Task: estimate the ML-r2SCAN+rVV10 result for VSb$_2$Se$_4$ [C2].
Answer: incompressibility 27.2 GPa

Q: What does ML-r²SCAN give for MgNbGa$_2$ [P4/mmm]?
A: The incompressibility is 109 GPa.

Task: estimate the ML-r²SCAN result for Fe$_{15}$NiSbTe$_{13}$ [C2].
Answer: incompressibility 38.1 GPa

Task: estimate the ML-r²SCAN result for BaZnAlF$_7$ [P2$_1$/c].
Answer: incompressibility 68 GPa